# Machine-learning estimates for real and hypothetical materials (not calculations)

crystal, symmetry, theory, interband ε2 (1.25 eV)
Cd2Zn6Sr4SeS3, "P-1, no. 2", ML-r2SCAN, 16
SrAgAs4Pd3, "Pmma, no. 51", ML-r2SCAN+rVV10, 21
Mn2Ni9As2Pb2Au9, "Immm, no. 71", ML-r2SCAN, 31
Ir2Co, "P-3m1, no. 164", ML-r2SCAN, 59